amorphous Ba45Hf29Al26 oxide
functional: ML-r2SCAN+rVV10
remark: a learned potential made the glass
formation energy: -3.38 eV/atom

melt-quenched amorphous Al2O3-SiO2 (molar ratio 68.1:31.9)
functional: ML-r2SCAN+rVV10
remark: a learned potential made the glass
formation energy: -3.16 eV/atom

amorphous Ge12In11S77
functional: ML-r2SCAN+rVV10
remark: a learned potential made the glass
formation energy: -0.21 eV/atom

melt-quenched amorphous C43N19Si38 (2.965 g/cc)
functional: ML-r2SCAN+rVV10
remark: a learned potential made the glass
formation energy: -0.06 eV/atom

melt-quenched amorphous Si0.63Zr0.37O1.36N0.43
functional: ML-r2SCAN+rVV10
remark: a learned potential made the glass
formation energy: -2.68 eV/atom

amorphous Cr60Li40 oxide
functional: ML-r2SCAN+rVV10
remark: a learned potential made the glass
formation energy: -2.17 eV/atom

amorphous Ni86P14 oxide
functional: ML-r2SCAN+rVV10
remark: a learned potential made the glass
formation energy: -1.74 eV/atom

melt-quenched amorphous Te35S32Ge24Se9
functional: ML-r2SCAN+rVV10
remark: a learned potential made the glass
formation energy: -0.11 eV/atom

melt-quenched amorphous B44Fe35Co21
functional: ML-r²SCAN
remark: a learned potential made the glass
formation energy: -0.03 eV/atom

melt-quenched amorphous Se56Si31S13
functional: ML-r2SCAN+rVV10
remark: a learned potential made the glass
formation energy: -0.41 eV/atom

amorphous Si74La26 oxynitride with 18% N
functional: ML-r2SCAN+rVV10
remark: a learned potential made the glass
formation energy: -2.82 eV/atom

amorphous Ta40Y24Zr8C28
functional: ML-r²SCAN
remark: a learned potential made the glass
formation energy: -0.19 eV/atom

melt-quenched amorphous B55Hf25H20 (2.301 g/cc)
functional: ML-r2SCAN+rVV10
remark: a learned potential made the glass
formation energy: -0.33 eV/atom

amorphous Al57Hf24Si19 oxide
functional: ML-r2SCAN+rVV10
remark: a learned potential made the glass
formation energy: -3.29 eV/atom

amorphous Zn61Si22W17 oxide
functional: ML-r2SCAN+rVV10
remark: a learned potential made the glass
formation energy: -2.12 eV/atom

amorphous W64Ti33Si3 oxide
functional: ML-r2SCAN+rVV10
remark: a learned potential made the glass
formation energy: -2.54 eV/atom

amorphous Te50Pb50 oxide
functional: ML-r2SCAN+rVV10
remark: a learned potential made the glass
formation energy: -1.18 eV/atom

a-W76Ta18Y6
functional: ML-r²SCAN
remark: a learned potential made the glass
formation energy: 0.39 eV/atom

melt-quenched amorphous S42As40Ga18
functional: ML-r2SCAN+rVV10
remark: a learned potential made the glass
formation energy: -0.26 eV/atom

melt-quenched amorphous Si0.7Al0.2B0.1O0.76N0.73
functional: ML-r2SCAN+rVV10
remark: a learned potential made the glass
formation energy: -1.95 eV/atom

melt-quenched amorphous Se55Hf26As19
functional: ML-r2SCAN+rVV10
remark: a learned potential made the glass
formation energy: -0.99 eV/atom

melt-quenched amorphous Se53Ge36Sb11
functional: ML-r2SCAN+rVV10
remark: a learned potential made the glass
formation energy: -0.13 eV/atom

amorphous Al58Nb28B5Pd9
functional: ML-r²SCAN
remark: a learned potential made the glass
formation energy: -0.22 eV/atom

amorphous Zr45Ti32Ta13Si10 oxide
functional: ML-r2SCAN+rVV10
remark: a learned potential made the glass
formation energy: -3.38 eV/atom

melt-quenched amorphous HfO2–Al2O3–SiO2 (73.1 mol% HfO2, 14.3 mol% Al2O3, 12.6 mol% SiO2)
functional: ML-r2SCAN+rVV10
remark: a learned potential made the glass
formation energy: -3.52 eV/atom

melt-quenched amorphous Se50B24In19Sb7
functional: ML-r2SCAN+rVV10
remark: a learned potential made the glass
formation energy: -0.32 eV/atom

melt-quenched amorphous Te57Sb18Ge15As10
functional: ML-r2SCAN+rVV10
remark: a learned potential made the glass
formation energy: 0.05 eV/atom

melt-quenched amorphous Zr0.73Hf0.22Al0.05O1.83N0.1
functional: ML-r2SCAN+rVV10
remark: a learned potential made the glass
formation energy: -3.54 eV/atom

melt-quenched amorphous GeO2-HfO2-TiO2-Bi2O3 (molar ratio 78.6:16.3:3.1:2)
functional: ML-r2SCAN+rVV10
remark: a learned potential made the glass
formation energy: -2.06 eV/atom

melt-quenched amorphous In2O3–K2O–MgO (52.2 mol% In2O3, 24.8 mol% K2O, 23 mol% MgO)
functional: ML-r2SCAN+rVV10
remark: a learned potential made the glass
formation energy: -1.91 eV/atom

melt-quenched amorphous La2O3-Al2O3 (molar ratio 68:32)
functional: ML-r2SCAN+rVV10
remark: a learned potential made the glass
formation energy: -3.58 eV/atom

a-Ni42B32Co26
functional: ML-r²SCAN
remark: a learned potential made the glass
formation energy: -0.07 eV/atom